Learned estimates of DFT results for materials that may not exist (not simulated directly)

Calculations on PtAg3 (10-11) [P63/mmc] with ML-r2SCAN yield a workfunction of 4.48 eV.
Calculations on a 1T-TaS2 contact to monolayer SnSe2 with ML-r2SCAN+rVV10 yield an unrelaxed work of separation W_sep of 0.25 J/m^2.
Calculations on CdSrCl4 [I41/a] with ML-r2SCAN+rVV10 yield a Tr(κ_L)/3 of the isotopically pure material at 300 K (BTE, r2SCAN functional) of 0.86 W/m-K.
With ML-r2SCAN with HSE06 band edges, we obtain for C_{Sb} in yttrium platinum antimonide (YPtSb) [F-43m] (remark: further charges may be stable) a charge-state transition level (-/0) referenced to the VBM of 0.00 eV.
Calculations on Cr2ScAgO8 [I-4m2] with ML-r2SCAN (remark: without LO-TO splitting) yield a highest Γ-point phonon frequency of 948 cm^-1.
With ML-r2SCAN, we obtain for a-Co-Cu-Ta (16 at.% Cu and 14 at.% Ta, balance Co) (remark: a learned potential made the glass) a mass density (ρ) of 10.68 g/cm³.
Calculations on GaCaON (110) [Pmc21] (from the bulk band edges) with ML-r2SCAN yield an ionization potential (IP) of 4.03 eV.
Calculations on AuScO3 [Cmmm] with ML-r2SCAN yield a CBM effective mass of 1.68 m_0.
Calculations on the interchange of one As atom and one Sb atom in Li4SbAs3O12 [R3] (charge: 0) with ML-r2SCAN yield a defect formation energy E_form of a closely spaced antisite pair of 0.17 eV.
With ML-r2SCAN+rVV10, we obtain for CuY2KTeSe3 [Cmcm] an E_f of -1.69 eV/atom.
Calculations on ZnTe(001) covered by TaS2 with ML-r2SCAN yield an interface energy of 0.30 J/m^2.
Calculations on Ta3MnSi2Ir9 (10-13) [P-6m2] with ML-r2SCAN yield a workfunction of 4.80 eV.
Calculations on Nd2Cu5Sn [P4/nmm] with ML-r2SCAN yield an intrinsic resistivity at 300 K of 49 uOhm cm.
With ML-r2SCAN+U, we obtain for TiCO3 [P21] an E_f of -2.24 eV/atom.
Calculations on Zr6MgTe9 (110) [Pbcn] with ML-RPBE yield a ΔE_H (RPBE) of -0.74 eV.
Calculations on Au3CrO6 [Ia-3] with ML-HSE06 yield an estimated VBM–CBM gap of 1.75 eV.